According to ML-HSE06, CH$_{5}$PO$_{3}$N$_{2}$ [P-1] has a predicted band gap of 6.14 eV. According to ML-HSE06, Li$_{2}$GeCl$_{4}$ [I-42m] has a predicted band gap of 4.31 eV.